Surrogate-model predictions

- AlN, Al vacancy defect neighboring Al-site Ag (VAl–AgAl): ML-predicted HSE06 hybrid DFT binding energy (positive if they attract) (Fermi level at mid-gap) -0.6 eV
- GaN, H in an interstitial position neighboring N-site I (H_{i}–I_{N}): ML-estimated HSE06 hybrid DFT binding energy (positive if they attract) (between neutral defects) 1.9 eV